Estimated by a model fitted to DFT

We ran ML-HSE on a vacancy of C next to interstitial Co in 4H-SiC [P63mc] and found that its binding energy (positive if they attract) (Fermi level at the conduction band's bottom) is 2.84 eV. We ran surrogate HSE on a nearest-neighbor Ti_Hf–Hf_i pair in monoclinic HfO2 and found that its binding energy (positive if they attract) (Ti_Hf(-1) + Hf_i(+2) → Ti_Hf–Hf_i(+1)) is 1.62 eV. We ran estimated HSE on nitrogen in an interstitial position neighboring vanadium in an interstitial position in θ-Al2O3 [C2/m] and found that its binding energy (positive if they attract) (N_i(+2) + vanadium_i(+2) → N_i–vanadium_i(+4)) is -1.65 eV. We ran estimated HSE on a nearest-neighbor Ca_Zr–N_i pair in monoclinic O2Zr and found that its binding energy (positive if they attract) (Ca_Zr(-2) + N_i(-1) → Ca_Zr–N_i(-3)) is -0.04 eV. We ran estimated HSE on a nearest-neighbor Pd_C–Na_i pair in cubic diamond (C) and found that its binding energy (positive if they attract) (Fermi level at mid-gap) is 1.82 eV. When a nearest-neighbor Si_Ga–Ti_In pair in GaInO4Zn [P2/m] (ordered alloy structure) is calculated with estimated HSE, the binding energy (positive if they attract) (Fermi level at mid-gap) is -0.21 eV. When a nearest-neighbor Bi_Si–Fe_i pair in Si is calculated with ML-predicted HSE, the binding energy (positive if they attract) (between neutral defects) is 0.09 eV. When a nearest-neighbor C_Ge–Mo_Ge pair in alpha-quartz GeO2 [P3121] is calculated with ML-HSE, the binding energy (positive if they attract) (C_Ge(0) + Mo_Ge(0) → C_Ge–Mo_Ge(0)) is 0.64 eV.